Values estimated by a neural network for possibly hypothetical materials (not calculations).

| formula | symmetry | theory | elastic constant (C33) [GPa] |
|---|---|---|---|
| ScIr3Fe4 | P63/m | ML-r2SCAN meta-GGA | 313 |
| AlZnCu$_{4}$ | C2/m | ML-r2SCAN meta-GGA | 220 |
| RhRu$_{4}$B$_{5}$ | P4/mmm | ML-r2SCAN meta-GGA | 583 |
| AlZnAsSe | R3m | ML-r2SCAN meta-GGA | 140 |
| RhV$_{4}$ | C2/m | ML-r2SCAN meta-GGA | 334 |
| Y5Ni4Rh | Cmmm | ML-r2SCAN meta-GGA | 140 |
| Eu(AgHN)2 | C2/c | ML-r2SCAN meta-GGA | 81 |
| C$_{10}$Br$_{5}$IO$_{3}$ | P-1 | ML-r2SCAN+rVV10 | 24 |